{"compound": "orthorhombic Mg3CrP4", "space_group": "Pca2_1, orthorhombic", "method": "ML-r2SCAN+rVV10", "predicted minimum direct band gap [eV]": 1.0}
{"compound": "triclinic C14H11F2P3S", "space_group": "P-1, triclinic", "method": "ML-r2SCAN+rVV10", "predicted minimum direct band gap [eV]": 3.3}
{"compound": "ZnGa2SiAs4", "space_group": "Pmn21", "method": "ML-HSE06", "predicted minimum direct band gap [eV]": 1.7}
{"compound": "orthorhombic Na4CoInO5", "space_group": "Cmcm, orthorhombic", "method": "ML-HSE06", "predicted minimum direct band gap [eV]": 3.5}
{"compound": "trigonal AlAsTeO6", "space_group": "P312, trigonal", "method": "ML-HSE06", "predicted minimum direct band gap [eV]": 3.5}
{"compound": "monoclinic EuMg7Ga8Al8O32", "space_group": "C2, monoclinic", "method": "ML-GW (G₀W₀@HSE06)", "predicted minimum direct band gap [eV]": 2.8}
{"compound": "orthorhombic MnNpSn2O8", "space_group": "Cmmm, orthorhombic", "method": "ML-r2SCAN+U", "predicted minimum direct band gap [eV]": 0.9}
{"compound": "HfSn3Se6", "space_group": "R-3", "method": "ML-HSE06", "predicted minimum direct band gap [eV]": 1.0}
{"compound": "rhombohedral Rb6RaF8", "space_group": "R3, rhombohedral", "method": "ML-r²SCAN", "predicted minimum direct band gap [eV]": 6.0}
{"compound": "C10H12Cu2P10O2", "space_group": "P21/c", "method": "ML-HSE06", "predicted minimum direct band gap [eV]": 3.1}
{"compound": "Li8Nb8ZnIn8Pt7", "space_group": "C2/c", "method": "ML-r²SCAN", "predicted minimum direct band gap [eV]": 0.7}
{"compound": "orthorhombic Be2ZnTe3", "space_group": "Cmc2_1, orthorhombic", "method": "ML-r²SCAN", "predicted minimum direct band gap [eV]": 2.6}
{"compound": "cubic Ag3LiI4", "space_group": "P-43m, cubic", "method": "ML-r2SCAN+rVV10", "predicted minimum direct band gap [eV]": 2.3}
{"compound": "cubic K2BeMoO4", "space_group": "F-43m, cubic", "method": "ML-r²SCAN", "predicted minimum direct band gap [eV]": 1.0}
{"compound": "tetragonal ZnBe4Te5", "space_group": "I-4, tetragonal", "method": "ML-r2SCAN+rVV10", "predicted minimum direct band gap [eV]": 2.9}
{"compound": "triclinic AcBa3H9", "space_group": "P1, triclinic", "method": "ML-r²SCAN", "predicted minimum direct band gap [eV]": 2.6}
{"compound": "GeCl4", "space_group": "P21/c", "method": "ML-HSE06", "predicted minimum direct band gap [eV]": 5.6}
{"compound": "triclinic V2GeSe5", "space_group": "P-1, triclinic", "method": "ML-r2SCAN+rVV10", "predicted minimum direct band gap [eV]": 0.3}
{"compound": "orthorhombic lithium metaplumbate", "space_group": "Pnma, orthorhombic", "method": "ML-HSE06", "predicted minimum direct band gap [eV]": 2.6}
{"compound": "rhombohedral BaAc2Si2O8", "space_group": "R-3m, rhombohedral", "method": "ML-HSE06", "predicted minimum direct band gap [eV]": 6.6}
{"compound": "GeCrF6", "space_group": "P-1", "method": "ML-r2SCAN+U", "predicted minimum direct band gap [eV]": 1.6}
{"compound": "rhombohedral BGaSe3", "space_group": "R3m, rhombohedral", "method": "ML-r2SCAN+rVV10", "predicted minimum direct band gap [eV]": 1.5}
{"compound": "orthorhombic Ba4TlFeO8", "space_group": "Cmmm, orthorhombic", "method": "ML-HSE06", "predicted minimum direct band gap [eV]": 1.6}
{"compound": "cubic germanium disulfide", "space_group": "I-43m, cubic", "method": "ML-r²SCAN", "predicted minimum direct band gap [eV]": 2.9}
{"compound": "monoclinic ScVWO7", "space_group": "Cm, monoclinic", "method": "ML-r2SCAN+rVV10", "predicted minimum direct band gap [eV]": 2.8}
{"compound": "rhombohedral CsNaAl2I8", "space_group": "R3, rhombohedral", "method": "ML-r2SCAN+rVV10", "predicted minimum direct band gap [eV]": 4.1}
{"compound": "CuAuGaO5", "space_group": "Cc", "method": "ML-r2SCAN+U", "predicted minimum direct band gap [eV]": 0.7}
{"compound": "SnCaSe2", "space_group": "Cm", "method": "ML-r2SCAN+rVV10", "predicted minimum direct band gap [eV]": 0.6}
{"compound": "orthorhombic MnPb3(SbO4)4", "space_group": "Pbam, orthorhombic", "method": "ML-HSE06", "predicted minimum direct band gap [eV]": 1.9}
{"compound": "cubic calcium disulfide", "space_group": "Pa-3, cubic", "method": "ML-HSE06", "predicted minimum direct band gap [eV]": 3.8}
{"compound": "cubic Sr3BiN", "space_group": "Pm-3m, cubic", "method": "ML-HSE06", "predicted minimum direct band gap [eV]": 0.8}
{"compound": "Cs6LaAs3", "space_group": "R3m", "method": "ML-r2SCANh", "predicted minimum direct band gap [eV]": 1.4}